Estimates from a network trained on simulations for materials that may not exist

We ran ML-r²SCAN on Mn in Al at 650 K and found that its free energy of segregation to grain boundaries is -0.09 eV.

We ran ML-r²SCAN on CdBeSi$_2$As$_4$ (I$\bar{4}$) and found that its electronic permittivity by r2SCAN is 10.7.

When Gd2MgO4 (C2/m) is calculated with ML-r²SCAN, the formation energy is -3.43 eV per atom.

When the palladium–indium anti-site defect pair in In$_3$Pd$_3$Pt (Pmmn) (charge: 0) is calculated with ML-r²SCAN, the energy to exchange two nearby atoms is 1.29 eV.